The (121) surface of Si2BAs (space group I212121) was studied in an ML model of the study of adsorption in HSE06+D4 (starting from r2SCAN+rVV10's structures), where its adsorption energy of CO by HSE06+D4 equals -1.25 eV. Hf₄Pt₂In₅(100) (space group Pbam, #55) was studied in an ML model of the study of adsorption in HSE06 (starting from r2SCAN's structures), where its adsorption energy of F by HSE06 equals -2.29 eV. Within ML-RPBE, the (001) surface of DyCuGa2 (space group P1) is found to have an adsorption energy of H by RPBE of -0.22 eV. The (001) surface of Hf2GaAs3 (space group P-4m2) was studied in an ML model of the study of adsorption in HSE06+D4 (starting from r2SCAN's structures), where its adsorption energy of H by HSE06+D4 equals -0.38 eV. SrY₆Ta₃Sn₂N₆(112̄0) (space group P6₃/mmc, #194) was studied in an ML model of the study of adsorption in HSE06+D4 (starting from r2SCAN's structures), where its adsorption energy of O by HSE06+D4 equals -2.72 eV. CsWP(210) (space group Pnma, #62) was studied in ML-r²SCAN, where its adsorption energy of H by r2SCAN equals -0.29 eV. Within ML-r²SCAN, FeSi₃(2̄13) (space group P1̄, #2) is found to have an adsorption energy of H by r2SCAN of -0.57 eV. InAl₂P₃(010) (space group Imm2, #44) was studied in an ML model of the study of adsorption in HSE06+D4 (starting from r2SCAN+rVV10's structures), where its adsorption energy of O by HSE06+D4 equals 0.65 eV. Within ML-r²SCAN, Mo₃ZnSi₅(022̄1) (space group P3₂21, #154) is found to have an adsorption energy of Cl by r2SCAN of -1.52 eV. Ta₅N₆(101̄2) (space group P6₃/mcm, #193) was studied in an ML model of the study of adsorption in HSE06 (starting from r2SCAN+rVV10's structures), where its adsorption energy of CO by HSE06 equals -1.84 eV. Pd₅Hg₂In₄(101) (space group I4/mmm, #139) was studied in an ML model of the study of adsorption in HSE06+D4 (starting from r2SCAN's structures), where its adsorption energy of CO by HSE06+D4 equals -1.01 eV. Within an ML model of the study of adsorption in HSE06 (starting from r2SCAN+rVV10's structures), Sr₃ZrSe₅(001) (space group C2/c, #15) is found to have an adsorption energy of S by HSE06 of 0.07 eV. The (213) surface of Ta5Ge3 (space group I4/mcm) was studied in ML-r²SCAN, where its adsorption energy of H by r2SCAN equals -1.26 eV. Within ML-RPBE, PtSnBi(101̄) (space group P2/m, #10) is found to have an adsorption energy of O by RPBE of 1.08 eV. AuMg₃(103) (space group I4/mmm, #139) was studied in an ML model of the study of adsorption in HSE06 (starting from r2SCAN's structures), where its adsorption energy of OH by HSE06 equals -1.61 eV. Within an ML model of the study of adsorption in HSE06 (starting from r2SCAN's structures), the (0001) surface of Hf3Nb (space group P-6m2) is found to have an adsorption energy of H by HSE06 of -1.20 eV. Within ML-RPBE, CsNi₂AlO₄(001) (space group P2₁/m, #11) is found to have an adsorption energy of OH by RPBE of 0.75 eV. LiTaSe₂(0001) (space group P6₃/mmc, #194) was studied in an ML model of the study of adsorption in HSE06 (starting from r2SCAN's structures), where its adsorption energy of S by HSE06 equals 0.11 eV. Be₁₃Se₂(001) (space group P1̄, #2) was studied in ML-r²SCAN, where its adsorption energy of H by r2SCAN equals -0.46 eV. Sc₅TaC₆(112̄2) (space group P3₁12, #151) was studied in ML-RPBE, where its adsorption energy of H by RPBE equals -1.22 eV. The (013) surface of Y2Ta2Pt (space group Immm) was studied in an ML model of the study of adsorption in HSE06+D4 (starting from r2SCAN's structures), where its adsorption energy of O by HSE06+D4 equals -3.51 eV. Within an ML model of the study of adsorption in HSE06+D4 (starting from r2SCAN's structures), Zn₂Sn₅(211) (space group I4/mmm, #139) is found to have an adsorption energy of H by HSE06+D4 of 0.26 eV. Cu₂GeS₃(110) (space group Cmc2₁, #36) was studied in an ML model of the study of adsorption in HSE06+D4 (starting from r2SCAN+rVV10's structures), where its adsorption energy of O by HSE06+D4 equals 2.16 eV. Within ML-BEEF-vdW, on RPBE's structures, La₆Sn₁₄Rh₁₁(100) (space group F4̄3m, #216) is found to have an adsorption energy of O by BEEF-vdW of -1.26 eV.